Output of a DFT surrogate for possibly hypothetical materials (not first-principles results):

Compound	Space group	Functional	Magnetization M [Bohr magnetons per atom]
La3Np9P2S10	C2/m	ML-r2SCAN+rVV10	0.396